Estimated by a model fitted to DFT

MgB9N(10-11) [R-3m] on top of TaVO5(101) [Pnma] / surrogate r2SCAN+rVV10 / work of separation W_sep: 1.54 J/m2
LuMg(110) [Pm-3m] on top of tantalum diboride (10-11) [P6/mmm] / surrogate r2SCAN+rVV10 / work of separation W_sep: 2.96 J/m2
Im-3m Nb(100) on P-3m1 Ni2In3(01-11) / surrogate r2SCAN+rVV10 / work of separation W_sep: 3.05 J/m2
Pm-3m LuMg(110) on P6/mmm ZrB2(10-11) / surrogate r2SCAN+rVV10 / work of separation W_sep: 3.08 J/m2
HoHg(111) [Pm-3m] on top of Ru4Si3(010) [Pnma] / surrogate r2SCAN+rVV10 / work of separation W_sep: 2.98 J/m2
P6322 BaAl2O4(0001) on F-43m AlSb(111)B / surrogate r2SCAN+rVV10 / work of separation W_sep: 1.96 J/m2
RbTbSe2(10-14) [R-3m] on top of K2Pt(110) [Fm-3m] / surrogate r2SCAN+rVV10 / work of separation W_sep: 0.56 J/m2
Pb(001) on Si-ended W5Si3(110) (W5Si3 structure) / surrogate r2SCAN+rVV10 (remark: this method has passed no lab check, and failed one on pairs that react) / work of separation W_sep: 1.09 J/m2
iron(110) coating on MgB-terminated magnesium diboride (10−14) / surrogate r2SCAN+rVV10 (remark: this method has passed no lab check, and failed one on pairs that react) / work of separation W_sep: 3.44 J/m2
lutetium nitride (100) [Fm-3m] on top of strontium titanate (110) [Pm-3m] / surrogate r2SCAN+rVV10 / work of separation W_sep: 1.27 J/m2
calcium fluoride (110) [Fm-3m] on top of barium titanate (100) [Amm2] / surrogate r2SCAN+rVV10 / work of separation W_sep: 1.13 J/m2
FeAl3Si2(001) [Pbcn] on top of titanium monoxide (20-1) [C2/m] / surrogate r2SCAN+rVV10 / work of separation W_sep: 2.08 J/m2
P63/mmc Zn(0001) on Cmcm TiSi2(021) / surrogate r2SCAN+rVV10 / work of separation W_sep: 1.57 J/m2
niobium iron antimonide (110) [F-43m] on top of Si2CN4(100) [Aea2] / surrogate r2SCAN+rVV10 / work of separation W_sep: 1.66 J/m2
iron palladium (001) [P4/mmm] on top of LiPd(10-10) [P-6m2] / surrogate r2SCAN+rVV10 / work of separation W_sep: 3.52 J/m2
sodium(100) [Im-3m] on top of niobium phosphide (001) [I41md] / surrogate r2SCAN+rVV10 / work of separation W_sep: 1.29 J/m2
CoPt(100) [P4/mmm] on top of barium cerate (001) [Pnma] / surrogate r2SCAN+rVV10 (remark: this method failed a lab check: work of separation) / work of separation W_sep: 1.86 J/m2
Ti8C5(01-12) [R-3m] on top of sodium(100) [Im-3m] / surrogate r2SCAN+rVV10 / work of separation W_sep: 0.85 J/m2
zirconium monosulfide (001) [P4/nmm] on top of indium monoselenide (0001) [P63/mmc] / surrogate r2SCAN+rVV10 (remark: this method failed a lab check: work of separation) / work of separation W_sep: 0.46 J/m2
Co2AlSi2(0001) [P-3m1] on top of PtCoO2(0001) [R-3m] / surrogate r2SCAN+rVV10 / work of separation W_sep: 5.64 J/m2
rhodium(111) coating on yttrium oxide (110) / surrogate r2SCAN+rVV10 (remark: this method failed a lab check: a work of adhesion's change between two substrates) / work of separation W_sep: 2.03 J/m2
trichromium silicide (100) [Pm-3n] on top of thulium oxysulfide (0001) [P-3m1] / surrogate r2SCAN+rVV10 (remark: this method failed a lab check: work of separation) / work of separation W_sep: 2.2 J/m2
dinickel germanide (100) [Pnma] on top of boron nitride (100) [F-43m] / surrogate r2SCAN+rVV10 (remark: this method failed a lab check: work of separation) / work of separation W_sep: 2.99 J/m2
P312 SrGeTeO6(0001) on C2/c ZnSiO3(100) / surrogate r2SCAN+rVV10 / work of separation W_sep: 1.83 J/m2
tungsten disilicide (110) [I4/mmm] on top of palladium diantimonide (111) [Pa-3] / surrogate r2SCAN+rVV10 / work of separation W_sep: 2.95 J/m2
P63/mmc Ru2B3(10-12) on I4/mcm TiSb2(110) / surrogate r2SCAN+rVV10 / work of separation W_sep: 3.13 J/m2
YNi2(100) [Fd-3m] on top of Si2CN4(100) [Aea2] / surrogate r2SCAN+rVV10 (remark: this method failed a lab check: work of separation) / work of separation W_sep: 2.05 J/m2
TbZn(100) [Pm-3m] on top of aluminum(111) [Fm-3m] / surrogate r2SCAN+rVV10 / work of separation W_sep: 2.46 J/m2
Pm-3m AuZn(111) on Fm-3m Li2O(111) / surrogate r2SCAN+rVV10 (remark: this method failed a lab check: work of separation) / work of separation W_sep: 0.78 J/m2
molybdenum diboride (10-14) [R-3m] on top of molybdenum diphosphide (111) [Cmc21] / surrogate r2SCAN+rVV10 / work of separation W_sep: 2.78 J/m2
P63/mmc InGaO3(11-20) on Fm-3m LiI(100) / surrogate r2SCAN+rVV10 / work of separation W_sep: 1.13 J/m2
Ag3Sn(001) [Pmmn] on top of VNi3(001) [I4/mmm] / surrogate r2SCAN+rVV10 / work of separation W_sep: 2.92 J/m2